Estimated by a model fitted to DFT

When fcc Cu(100) on a rock-salt PaAs(100) substrate is calculated with ML-estimated r2SCAN+rVV10, the work of separation is 2.37 J/m².

We ran ML-estimated r2SCAN+rVV10 on a film of Sr(001) on Ta-terminated tungsten carbide-structured TaN(10$\bar{1}$2) (remark: this method has passed no lab check, and failed one on pairs that react) and found that its work of separation is 1.7 J/m².

We ran ML-estimated r2SCAN+rVV10 on tetragonal TiAl(001) on an orthorhombic CaTi$_{2}$O$_{4}$(010) substrate and found that its work of separation is 3.63 J/m².

When cubic Ir(100) on a hexagonal ZrNi$_{3}$(0001) substrate is calculated with ML-estimated r2SCAN+rVV10, the work of separation is 5.37 J/m².

We ran ML-estimated r2SCAN+rVV10 on tetragonal Sn(110) on a half-Heusler YNiSb(110) substrate (remark: this method failed a lab check: work of separation) and found that its work of separation is 1.59 J/m².

When a film of Ta(110) on IrO$_{2}$(110) is calculated with ML-estimated r2SCAN+rVV10 (remark: this method has passed no lab check, and failed one on pairs that react), the work of separation is 4.99 J/m².

We ran ML-estimated r2SCAN+rVV10 on rhombohedral RbNdSe$_{2}$(0001) on an orthorhombic Rb$_{2}$P$_{3}$(111) substrate and found that its work of separation is 0.3 J/m².

When cubic VH$_{2}$(111) on an orthorhombic InVO$_{4}$(011) substrate is calculated with ML-estimated r2SCAN+rVV10 (remark: this method failed a lab check: work of separation), the work of separation is 1.54 J/m².

When tetragonal TiAlN$_{2}$(001) [rock salt (100)] on a cubic Ca(110) substrate is calculated with ML-estimated r2SCAN+rVV10, the work of separation is 0.79 J/m².

When marcasite-type NiSb$_{2}$(010) on a monoclinic HfZrO$_{4}$(102) [ferroelectric hafnia (210)] substrate is calculated with ML-estimated r2SCAN+rVV10 (remark: this method failed a lab check: work of separation), the work of separation is 0.62 J/m².

When tetragonal NbP(101) on an orthorhombic PtGe$_{2}$(010) substrate is calculated with ML-estimated r2SCAN+rVV10, the work of separation is 2.29 J/m².

We ran ML-estimated r2SCAN+rVV10 on hexagonal Mg(0001) on a tetragonal CaMoO$_{4}$(101) substrate (remark: this method failed a lab check: work of separation) and found that its work of separation is 0.64 J/m².

When α-Pt$_{2}$Si(112) on a cubic PdCu$_{3}$(100) substrate is calculated with ML-estimated r2SCAN+rVV10, the work of separation is 3.21 J/m².

We ran ML-estimated r2SCAN+rVV10 on tetragonal MnGa(001) on a rhombohedral PdCoO$_{2}$(0001) substrate and found that its work of separation is 5.02 J/m².

When a film of Rh(111) on KBr(110) is calculated with ML-estimated r2SCAN+rVV10 (remark: this method failed a lab check: a work of adhesion's change between two substrates), the work of separation is 0.58 J/m².

We ran ML-estimated r2SCAN+rVV10 on P21/c Pt5Se4(001) on P6/mmm YGa2(10-11) and found that its work of separation is 1.9 J/m².

When CsCl-type TbZn(110) on a rhombohedral InBO$_{3}$(10$\bar{1}$1) substrate is calculated with ML-estimated r2SCAN+rVV10 (remark: this method failed a lab check: work of separation), the work of separation is 2.59 J/m².

When rhombohedral BiAlO$_{3}$(11$\bar{2}$0) on a hexagonal LiO(10$\bar{1}$0) substrate is calculated with ML-estimated r2SCAN+rVV10, the work of separation is 0.53 J/m².

When L12 VRh$_{3}$(100) on a tetragonal V$_{3}$B$_{2}$(100) substrate is calculated with ML-estimated r2SCAN+rVV10, the work of separation is 5.74 J/m².

We ran ML-estimated r2SCAN+rVV10 on a film of Ni(111) on PbF$_{2}$(111) (remark: this method failed a lab check: a work of adhesion's change between two substrates) and found that its work of separation is 0.84 J/m².

We ran ML-estimated r2SCAN+rVV10 on cubic Mo$_{3}$Ge(100) on a bcc Na(110) substrate and found that its work of separation is 1.54 J/m².

When tetragonal Si$_{3}$Ge(110) [diamond structure (100)] on an orthorhombic SrSnO$_{3}$(010) substrate is calculated with ML-estimated r2SCAN+rVV10, the work of separation is 2.72 J/m².

We ran ML-estimated r2SCAN+rVV10 on bcc Mo(110) on a monoclinic Sr$_{2}$B$_{2}$O$_{5}$(101) substrate (remark: this method failed a lab check: work of separation) and found that its work of separation is 0.43 J/m².

When R-3c Ni3C(11-23) on Pm-3m YbHg(110) is calculated with ML-estimated r2SCAN+rVV10, the work of separation is 2.99 J/m².

When TaN(10$\bar{1}$0) (P$\bar{6}$m2) on a hexagonal ScTe(10$\bar{1}$1) substrate is calculated with ML-estimated r2SCAN+rVV10, the work of separation is 1.71 J/m².

We ran ML-estimated r2SCAN+rVV10 on Pm-3n Nb3Pt(111) on I-4 Ni3P(110) and found that its work of separation is 3.94 J/m².

When rutile IrO$_{2}$(100) on a chalcopyrite AgGaTe$_{2}$(101) substrate is calculated with ML-estimated r2SCAN+rVV10 (remark: this method failed a lab check: work of separation), the work of separation is 1.48 J/m².

When tetragonal Sn(110) on a hexagonal Be(0001) substrate is calculated with ML-estimated r2SCAN+rVV10, the work of separation is 1.44 J/m².

We ran ML-estimated r2SCAN+rVV10 on α-Pt$_{2}$Si(101) on an AlB2-type YbSi$_{2}$(11$\bar{2}$0) substrate and found that its work of separation is 2.72 J/m².

When I41/amd Mo2N(101) on Pm-3m TiRu(110) is calculated with ML-estimated r2SCAN+rVV10, the work of separation is 4.66 J/m².

When orthorhombic Mo$_{2}$C(010) on a cubic TiIr$_{3}$(111) substrate is calculated with ML-estimated r2SCAN+rVV10, the work of separation is 5.08 J/m².

We ran ML-estimated r2SCAN+rVV10 on P63/mmc Tm(10-11) on P-6m2 MoC(10-11) and found that its work of separation is 3.65 J/m².